# Estimates from a network trained on simulations for materials that may not exist (not calculations)

According to ML-DFT-r2SCAN, the Al(Ru) alloy at 900 K has a free energy of segregation to grain boundaries of -0.5 eV.

At the ML-DFT-r2SCAN level, the Cu(Rh) alloy at 500 K shows a free energy of segregation to grain boundaries of -0.1 eV.

At the ML-DFT-r2SCAN level, a (100)-oriented surface of Ca2RhSnSbO8 (space group C2, monoclinic) shows an ionization potential of 3.5 eV.

At the ML-DFT-r2SCAN level, a-SiAlBOx (Si:Al:B = 50:44:6) (remark: a learned potential made the glass) shows a static dielectric constant of 5.3.

According to ML-r2SCAN+U, Li4Ti3Cr3O11 (space group Pnnm, orthorhombic) has a hole mass of 7 m_e.

According to ML-r2SCAN+rVV10 with HSE06 band edges, TiO2(100) (rutile structure) covered by CuZn(110) has an electron barrier of 0.3 eV.

According to ML-DFT-r2SCAN, Y3Pt4Si4 (space group Immm, orthorhombic) has a plasma frequency of 3.7 eV.

According to ML-r2SCAN+rVV10, Bi4SnSe7 (space group Cm, monoclinic) has an electron effective mass of 0.23 m_e.

At the ML-DFT-HSE06 level, a Te-for-F substitution in LiAsF6 (space group R-3, rhombohedral) (remark: further charges may be stable) shows a transition level above valence band (+1/0) of 4.2 eV.

According to ML-r2SCAN with HSE06 band edges, a WN contact on Si(001) (remark: this method failed a lab check) has an electron barrier of 0.4 eV.

At the ML-DFT-r2SCAN level, Zn11Ni4Pd2Ru22 (space group P4/mmm, tetragonal) shows a resistivity at 300 K of 41 μΩ cm.

According to ML-r2SCAN+rVV10, a Sn(101) contact to single-layer Sb2Te3 has a unrelaxed work of separation of 0.4 J/m².